# Learned estimates of DFT results for real and hypothetical materials (not calculations)

[ML-HSE06] sodium disilicate (Na2Si2O5) (#57): estimated band gap Eg = 6.21 eV
[ML-r²SCAN and HSE06] HgCuTi2K2Se6 (#4): electronic part of the relative permittivity (εel) = 5.88
[ML-r²SCAN] SnV4Se8 (F-43m): elastic shear modulus = 31.0 GPa
[ML-HSE06+SOC] Ga0.5625Al0.4375As/AlP heterojunction grown on Ge(110) (remark: this method failed a lab check): CBM of AlP relative to Al0.4375Ga0.5625As = -0.56 eV
[ML-r²SCAN+rVV10] Na2O(110) (antifluorite structure) covered by Ir(111) (remark: this method failed a lab check): interfacial cleavage energy = 1.24 J/m2
[ML-HSEsol] SnHg4Cd8Mg3Te16 (#82): estimated band gap Eg = 0.60 eV
[ML-r²SCAN+rVV10 with HSE06 band edges] orthorhombic ZrO2(100) covered by cubic LaN(100), coincidence cell 2: VBM of LaN relative to ZrO2 = 2.70 eV
[ML-HSE06+SOC] GaP0.75As0.25/Al0.0625Ga0.9375As0.1875P0.8125 heterojunction grown on GaAs(001) (remark: this method failed a lab check): CBM of Al0.0625Ga0.9375As0.1875P0.8125 relative to GaAs0.25P0.75 = -0.04 eV